# Surrogate-model predictions for possibly hypothetical materials

According to ML-r2SCAN+rVV10, the tetragonal Zr3Te(100)/triclinic Nb2Se9(001) interface (remark: this method failed a lab check) has a work of separation of 3.51 J/m2.

At the ML-r2SCAN meta-GGA level, Tl3Zn/amorphous HfSiO4 (remark: a learned potential made the glass) shows an unrelaxed work of separation of 0.26 J/m2.

According to ML-r2SCAN+U, NaMnO2 (space group C2/c) (at 300 K) has a lattice thermal conductivity κ_pure of isotopically pure material of 10.7 W/mK.

At the ML-r2SCAN meta-GGA level, O-terminated diamond(100) with a Hf3Si2 overlayer shows an interface energy E_int of -4.48 J/m2.

According to ML-r2SCAN meta-GGA, RbAgPdF5 (space group Imma) has a plasma energy of 1.41 eV.

At the ML-r2SCAN meta-GGA level, rhodium containing dissolved strontium at 400 kelvin shows a grain boundary segregation free energy of -1.86 eV.

At the ML-r2SCAN+rVV10 level, the K8Mg3PbSe2S6 (10-11) surface (space group P-3m1) shows a surface energy per unit area of 0.45 J/m2.

According to ML-r2SCAN+rVV10 with HSE06 band edges, the 1L-Bi2Te3/Ni(100) interface (remark: this method failed a lab check) has a φBn of -0.61 eV.